Estimated by a model fitted to DFT

formula, functional, remark, work of separation [J/m²]
Fm-3m HfB12(100) on C2/m Y2Si2O7(110), ML-estimated r²SCAN+rVV10, this method failed a lab check: work of separation, 1.41
Ir(001) bonded to TiAl-terminated Ti₃AlC(001), ML-estimated r²SCAN+rVV10, "this method has passed no lab check, and failed one on pairs that react", 5.52
CuZn(110) bonded to Sr-terminated SrZrO₃(010), ML-estimated r²SCAN+rVV10, this method failed a lab check: a work of adhesion's change between two substrates, 0.98
MoC(101̄0) covered by YP(100), ML-estimated r²SCAN+rVV10, -, 2.02